Surrogate-model predictions

ML-estimated r²SCAN+rVV10 run on NbBO4(110) (I4_1/amd) with a Cu(111) (Fm-3m) overlayer (remark: this method failed a lab check: work of separation) finished: ideal work of separation = 0.95 J m⁻²
ML-estimated r²SCAN+rVV10 run on Ge(100) (Fd-3m) with a NbIr(101) (P4/mmm) overlayer (remark: this method failed a lab check: work of separation) finished: ideal work of separation = 2.59 J m⁻²
ML-estimated r²SCAN+rVV10 run on NbP(101) (I4_1md) with a MoSi2(001) (I4/mmm) overlayer finished: ideal work of separation = 3.05 J m⁻²
ML-estimated r²SCAN+rVV10 run on Ti5Si3(10-11) (P6_3/mcm) with a LaRh2(110) (Fd-3m) overlayer finished: ideal work of separation = 4.02 J m⁻²
ML-estimated r²SCAN+rVV10 run on La(001)/Ti5Si3(10−10) interface (remark: this method has passed no lab check, and failed one on pairs that react) finished: ideal work of separation = 2.42 J m⁻²
ML-estimated r²SCAN+rVV10 run on BaF2(111) (Fm-3m) with a TiTc(110) (Pm-3m) overlayer (remark: this method failed a lab check: work of separation) finished: ideal work of separation = 0.65 J m⁻²
ML-estimated r²SCAN+rVV10 run on Ag2BaSnSe4(010) (I222) with a GaAs(111)A (F-43m) overlayer finished: ideal work of separation = 1.05 J m⁻²
ML-estimated r²SCAN+rVV10 run on CaAgP(10-10) (P-62m) with an Ir4Si5(001) (P2_1/m) overlayer (remark: this method failed a lab check: work of separation) finished: ideal work of separation = 2.2 J m⁻²
ML-estimated r²SCAN+rVV10 run on P6/mmm ThNi2(10-10) on P42/mnm SnO2(100) (remark: this method failed a lab check: work of separation) finished: ideal work of separation = 3.42 J m⁻²
ML-estimated r²SCAN+rVV10 run on Pnma Pt3Ge2(100) on R-3m SrSn2As2(0001) finished: ideal work of separation = 1.74 J m⁻²
ML-estimated r²SCAN+rVV10 run on Ir(111)/Ta2Si(112) interface (remark: this method has passed no lab check, and failed one on pairs that react) finished: ideal work of separation = 5.09 J m⁻²
ML-estimated r²SCAN+rVV10 run on Fe3Al(100) (Fm-3m) with a ThP(100) (Fm-3m) overlayer finished: ideal work of separation = 3.03 J m⁻²
ML-estimated r²SCAN+rVV10 run on BaAg2(121) (Imma) with a Cu(111) (Fm-3m) overlayer finished: ideal work of separation = 1.94 J m⁻²
ML-estimated r²SCAN+rVV10 run on Gd3GaO6(110) (Cmc2_1) with an Y3GaO6(110) (Cmc2_1) overlayer finished: ideal work of separation = 2.31 J m⁻²
ML-estimated r²SCAN+rVV10 run on Rb2O(100) (Fm-3m) with an AlN(10-10) (P6_3mc) overlayer finished: ideal work of separation = 0.42 J m⁻²
ML-estimated r²SCAN+rVV10 run on BaCO3(001) (Pnma) with a ZrO2(101) (P4_2/nmc) overlayer finished: ideal work of separation = 0.41 J m⁻²
ML-estimated r²SCAN+rVV10 run on KYS2(10-14) (R-3m) with a ThO2(110) (Fm-3m) overlayer finished: ideal work of separation = 1.24 J m⁻²
ML-estimated r²SCAN+rVV10 run on Nb2GaC(0001) (P6_3/mmc) with a Sb(0001) (R-3m) overlayer finished: ideal work of separation = 2.07 J m⁻²
ML-estimated r²SCAN+rVV10 run on NbIr(110) (P4/mmm) with a Mo3B2(100) (P4/mbm) overlayer finished: ideal work of separation = 5.33 J m⁻²
ML-estimated r²SCAN+rVV10 run on Cs2O(0001) (R-3m) with a CoAl(110) (Pm-3m) overlayer (remark: this method failed a lab check: work of separation) finished: ideal work of separation = 0.47 J m⁻²
ML-estimated r²SCAN+rVV10 run on TiAl3(112) (I4/mmm) with an YNi2(110) (Fd-3m) overlayer finished: ideal work of separation = 3.66 J m⁻²
ML-estimated r²SCAN+rVV10 run on Ag2F(10-10) (P-3m1) with a RuO2(101) (P4_2/mnm) overlayer finished: ideal work of separation = 1.32 J m⁻²
ML-estimated r²SCAN+rVV10 run on Pmn21 TaIrTe4(001) on Im-3m K(111) finished: ideal work of separation = 0.77 J m⁻²
ML-estimated r²SCAN+rVV10 run on Rh(100) (Fm-3m) with a NbO(100) (Pm-3m) overlayer finished: ideal work of separation = 5.34 J m⁻²